A fitted model's guesses for known or invented materials (not first-principles results).

Calculations on monolayer PdS2 on ZrC(100) with ML-r²SCAN+rVV10 yield a work of adhesion W_adh for rigid separation of 0.8 J/m^2. With ML-HSE06 with spin-orbit coupling where it matters, averaged at 300 K, over all directions, we obtain for ZnAl2GeN4 (I-42m, #121) an average effective mass of holes with the HSE06 hybrid functional of 1.2 m₀. Calculations on a Si-on-Ga substitution (Si_Ga) in ordered In0.5Ga0.5P (P-4m2, #115) with ML-HSE06 (remark: further charges may be stable) yield a (+1/0) thermodynamic transition level above the valence band edge of 1.8 eV. With ML-r2SCAN, we obtain for V5Mo2Rh (I4/mmm, #139) a plasma energy of 5.0 eV.